Read every value below as a machine-learned estimate of what the stated method would give, not as a calculation or measurement. Some random noise has been added.

The pair binding energy (neutral pair from neutral constituents, positive = bound) that estimated HSE06 hybrid DFT assigns to interstitial Zn next to interstitial Zn in diamond-cubic Ge (Fd-3m) is 0.9 eV.
[estimated HSE06 hybrid DFT] The attachment energy (one extra neutral interstitial joining a neutral cluster, positive if bound) for the titanium interstitial added to a cluster of one Ga substituted next to a vacancy in diamond-cubic Ge (Fd-3m) is about 3.1 eV.
If estimated HSE06 hybrid DFT is used for a Sr$_\text{Si}$-Sn$_\text{Ge}$ pair in zinc-blende Si$_{0.5}$Ge$_{0.5}$ (F-43m, alloy in an ordered configuration), the resulting binding energy for neutral defects (positive = bound) is 0.3 eV.
The estimated HSE06 hybrid DFT data give the incremental interstitial binding energy for the Mo_i defect attached to the BeV complex in diamond cubic Si (remark: all defects neutral) as 3.04 eV.
According to estimated HSE06 hybrid DFT, the binding energy (positive if they attract) (between neutral defects) for Mo on Ge's site next to interstitial W in diamond-cubic Ge (Fd-3m) equals 2.2 eV.
Going by estimated HSE06 hybrid DFT, the binding energy for neutral defects (positive means attraction) for the Wᵢ-O(Si) associate in zinc-blende Si₀.₅Ge₀.₅ (atomically ordered alloy) should be 2.1 eV.
Evaluating the E_bind (energy cost of separating the pair) for neutral pair from neutral constituents for Mn on Ge's site next to N on Ge's site in zinc-blende SiGe (F-43m, an ordered alloy) with estimated HSE06 hybrid DFT gives 2.10 eV.
Property: trapping energy (energy released when the neutral cluster binds one more neutral interstitial); system: the defect in Si (elemental silicon) made by adding an interstitial boron atom to a monovacancy with three In substituted in its first shell; estimated HSE06 hybrid DFT value: 3.5 eV.
Within the estimated HSE06 hybrid DFT approximation, the binding energy (positive if they attract) (between neutral defects) for Au on Ge's site next to interstitial N in zinc-blende SiGe (F-43m, an ordered alloy) takes the value 0.83 eV.
Q: What is the estimated HSE06 hybrid DFT binding energy (positive if they attract) (between neutral defects) for a Cd_Si-W_Si pair in diamond cubic silicon? A: -0.30 eV.
For Cd_Ge-H_Ge in Ge, we find the estimated HSE06 hybrid DFT complex binding energy (positive means attraction) for neutral defects to be 1.6 eV.
When a pair made of a F-for-Si substitution and an Au interstitial defect in zinc-blende Si$_{0.5}$Ge$_{0.5}$ (F-43m, an ordered alloy) is treated with estimated HSE06 hybrid DFT, the binding energy (positive if they attract) (between neutral defects) is about 2.9 eV.
The trap binding energy (last interstitial only, all species neutral, positive if trapped) obtained with estimated HSE06 hybrid DFT for the vanadium interstitial attached to a vacancy with one Al on neighbouring lattice sites in Si (elemental silicon) is 2.3 eV.
Estimated trap binding energy (last interstitial only, all species neutral, positive if trapped) for the defect in diamond cubic Si made by adding the Ni_i defect to a vacancy whose nearest neighbours include four Zn (estimated HSE06 hybrid DFT): 1.8 eV.
With the estimated HSE06 hybrid DFT functional, the cluster binding energy (isolated neutral vacancy and dopants minus the neutral cluster) for the vacancy-dopant cluster C2SeV in α-germanium works out to about 2.72 eV.
With exchange and correlation described by estimated HSE06 hybrid DFT, the E_bind for neutral pair from neutral constituents (> 0 is attractive) for a Sc substitutional on Ge next to a Ba substitutional on Si in zinc blende SiGe (modeled as an ordered alloy) is 2.75 eV.
